These calculated values have been blurred a little, so none is exact

approximate r2SCAN run on β-Ga2O3, Cl(O) diffusing via V(O), q = +1 finished: kinetic barrier to long-range diffusion (along [0 1 0]) = 4.21 eV
approximate HSE06 run on Si3N4, Li_i in the +1 charge state, β-phase finished: migration barrier (along [0 0 1]) = 0.16 eV